Compound	Space group	Functional	E_form [eV atom⁻¹]
Li4Ga3	Immm	ML-r2SCAN meta-GGA	-0.32
Bi₃O₁₅W₅	No. 12	ML-HSE06 hybrid DFT	-1.72